compound, symmetry, case, theory, median mean free path of heat-carrying phonons [nm]
Cu2FeCoS4, No. 121, at T = 300 K, ML-r2SCAN, 158
La2Hf2O5S2, No. 139, at T = 300 K, ML-r2SCAN, 59
Au3LuO6, No. 2, at T = 300 K, ML-r2SCAN, 54
Al2Te2O, P1, at 300 K, ML-r2SCAN+rVV10, 62
Rh3YO6, P-1, at 300 K, ML-r2SCAN, 70
cubic NaSbO3, No. 227, at T = 300 K, ML-r2SCAN, 26.3
CaAu2O4, No. 88, at T = 300 K, ML-r2SCAN, 69
ZnIn2S2Se2, No. 5, at T = 300 K, ML-r2SCAN+rVV10, 87
CsNa2P3O9, No. 2, at T = 300 K, ML-r2SCAN, 7.9
AuCOCl, No. 63, at T = 300 K, ML-r2SCAN, 7.1
NaTl3Cu4Te2S12, No. 12, at T = 300 K, ML-r2SCAN, 4.0
Ba7Si(NdO3)6, No. 148, at T = 300 K, ML-r2SCAN, 9.5
Sr7H12F2, P-6, at 300 K, ML-r2SCAN, 40
Cs4Ti3SiB4O16, No. 121, at T = 300 K, ML-r2SCAN, 4.4
SnSc2O4, No. 141, at T = 300 K, ML-r2SCAN+U, 19.8
LiNdTiO4, No. 129, at T = 300 K, ML-r2SCAN, 18.5
BaSc2PdS5, No. 140, at T = 300 K, ML-r2SCAN, 8.0
AlCr3Cu18SeO26, Cm, at 300 K, ML-r2SCAN+U, 54
Pb4Lu2O7, No. 4, at T = 300 K, ML-r2SCAN, 29.8
RbLa3Sb4O12, No. 2, at T = 300 K, ML-r2SCAN, 16.7
BaLi2MgSn4S8, No. 1, at T = 300 K, ML-r2SCAN, 14.0
BaCaGeSe4, No. 11, at T = 300 K, ML-r2SCAN, 5.3
Cs2RbCrF6, No. 225, at T = 300 K, ML-r2SCAN+U, 9.6
Rb3Ba2Ac3Cr6B8O38, P-3m1, at 300 K, ML-r2SCAN, 8.6